* trigonal yttrium oxyselenide in P3̄m1, trigonal, (011̄1)-oriented surface: ML-r2SCAN valence band maximum below the vacuum level 4.96 eV
* tetragonal AlHF₂ in I4/mcm, tetragonal, (112)-oriented surface: ML-r2SCAN valence band maximum below the vacuum level 8.19 eV